Calculated results with some random noise added

Compound; Symmetry; System; Functional; Remark; Result
ferroelectric orthorhombic HfO2; -; Ti-on-Hf substitution and substitutional Sc on the Hf site side by side; approximate HSE06; "the host may rearrange around Sc_Hf–Ti_Hf(+1); the host may rearrange around Sc_Hf(+1)"; binding energy (positive if they attract) (Sc_Hf(+1) + Ti_Hf(0) → Sc_Hf–Ti_Hf(+1)) 0.01 eV
alpha-quartz SiO2; P3221; carbon at an oxygen site next to carbon in place of one oxygen atom; approximate HSE06; -; binding energy, neutral complex from neutral partners 5.13 eV
hexagonal GaN; -; Sn_Ga-F_i pair; approximate HSE06; F_i can rearrange into a lower defect; charge-conserving binding energy for Sn_Ga(+1) + F_i(0) → Sn_Ga–F_i(+1) 0.44 eV
zinc-blende BAs; -; vacancy on the As site next to a V_B vacancy; approximate HSE06; "v_As–v_B can rearrange into a lower defect; v_As(-1) can rearrange into a lower defect"; binding energy (positive if they attract) (v_As(-1) + v_B(-2) → v_As–v_B(-3)) 2.37 eV
β-Si3N4; -; N vacancy beside a Ge atom occupying a Si site; approximate HSE06; -; energy gain upon Ge_Si(0) + v_N(-1) → Ge_Si–v_N(-1) 1.46 eV
silicon; -; Se in place of one Si atom next to interstitial Cl; approximate HSE06; -; binding energy of the pair in charge state 0 1.38 eV
Hf0.5Zr0.5O2 in hafnia's polar orthorhombic form, with Hf and Zr in alternate (001) planes; -; Al at a site normally held by Hf directly beside the Ga-on-Hf substitution; approximate HSE06; the host may rearrange around Al_Hf–Ga_Hf(0); binding energy for all-neutral constituents 1.63 eV
Si2N2O; Cmc21; vacant O site next to a V_O vacancy; approximate HSE06; -; neutral complex dissociation energy 0.37 eV